Machine-learning estimates for possibly hypothetical materials.

- cubic HfN(100) on a stannite-type Cu2CdSnTe4(103) substrate: ML-r2SCAN+rVV10 shortest interatomic distance across the interface 2.56 Å